# Output of a DFT surrogate for known or invented materials (not calculations)

Nb$_{6}$MnPt$_{5}$ in Cmmm, no. 65, neutral Nb-site vacancy, μ_Nb at the Nb-rich limit by ML-r2SCAN meta-GGA -> energy of formation with atoms fixed at their unrelaxed positions 2.59 eV